## Mo3Hf gate electrode on HfSiO4
ML-DFT (r2SCAN) results
remark: a learned potential made the glass; this method failed a lab check
effective work function: 4.0 eV

## Sr gate electrode on Al2O3
ML-DFT (r2SCAN) results
remark: a learned potential made the glass; this method failed a lab check
effective work function: 3.3 eV

## Ru3Si gate electrode on ZrO2
ML-DFT (r2SCAN) results
remark: a learned potential made the glass; this method failed a lab check
effective work function: 4.4 eV

## crystalline MoTa gate electrode on HfO2, with 4.5 interfacial O atoms per nm²
ML-DFT (r2SCAN) results
remark: a learned potential made the glass; this method failed a lab check
effective work function: 4.1 eV

## crystalline MoPd gate electrode on HfO2
ML-DFT (r2SCAN) results
remark: a learned potential made the glass; this method failed a lab check
effective work function: 4.4 eV

## crystalline W3Al gate electrode on HfO2, with 4.5 interfacial O atoms per nm²
ML-DFT (r2SCAN) results
remark: a learned potential made the glass; this method failed a lab check
effective work function: 4.1 eV

## IrW on amorphous Al2O3
ML-DFT (r2SCAN) results
remark: a learned potential made the glass; this method failed a lab check
effective work function: 4.5 eV

## largely disordered AgZr gate electrode on ZrO2
ML-DFT (r2SCAN) results
remark: a learned potential made the glass; this method failed a lab check
effective work function: 3.6 eV

## crystalline Ir3Zn gate electrode on HfO2
ML-DFT (r2SCAN) results
remark: a learned potential made the glass; this method failed a lab check
effective work function: 4.8 eV

## crystalline Mo3Ta on amorphous HfSiO4
ML-DFT (r2SCAN) results
remark: a learned potential made the glass; this method failed a lab check
effective work function: 4.2 eV

## crystalline W3Ru on amorphous HfSiO4
ML-DFT (r2SCAN) results
remark: a learned potential made the glass; this method failed a lab check
effective work function: 4.5 eV

## crystalline TlScN2 gate electrode on Al2O3, with 4.5 interfacial O atoms per nm²
ML-DFT (r2SCAN) results
remark: a learned potential made the glass; this method failed a lab check
effective work function: 4.8 eV

## Re3Mo gate electrode on HfO2
ML-DFT (r2SCAN) results
remark: a learned potential made the glass; this method failed a lab check
effective work function: 4.0 eV

## crystalline Nb3TiN4 gate electrode on HfO2
ML-DFT (r2SCAN) results
remark: a learned potential made the glass; this method failed a lab check
effective work function: 3.7 eV

## Al3Ta gate electrode on ZrO2
ML-DFT (r2SCAN) results
remark: a learned potential made the glass; this method failed a lab check
effective work function: 3.7 eV

## Sr3Mo on amorphous ZrO2
ML-DFT (r2SCAN) results
remark: a learned potential made the glass; this method failed a lab check
effective work function: 3.6 eV

## crystalline IrC on amorphous Al2O3 with 2 O/nm² between them
ML-DFT (r2SCAN) results
remark: a learned potential made the glass; this method failed a lab check
effective work function: 5.1 eV

## Al3Si gate electrode on ZrO2, with 7 interfacial O atoms per nm²
ML-DFT (r2SCAN) results
remark: a learned potential made the glass; this method failed a lab check
effective work function: 3.6 eV

## Pd3Co gate electrode on SiO2
ML-DFT (r2SCAN) results
remark: a learned potential made the glass; this method failed a lab check
effective work function: 4.7 eV

## Ni3Ti gate electrode on ZrO2, with 4.5 interfacial O atoms per nm²
ML-DFT (r2SCAN) results
remark: a learned potential made the glass; this method failed a lab check
effective work function: 4.2 eV

## crystalline Al3Tl on amorphous HfO2
ML-DFT (r2SCAN) results
remark: a learned potential made the glass; this method failed a lab check
effective work function: 3.5 eV

## crystalline Mo3VC4 gate electrode on ZrO2
ML-DFT (r2SCAN) results
remark: a learned potential made the glass; this method failed a lab check
effective work function: 4.2 eV

## Ca3W gate electrode on ZrO2
ML-DFT (r2SCAN) results
remark: a learned potential made the glass; this method failed a lab check
effective work function: 3.5 eV

## largely disordered BaZr on amorphous Al2O3
ML-DFT (r2SCAN) results
remark: a learned potential made the glass; this method failed a lab check
effective work function: 3.1 eV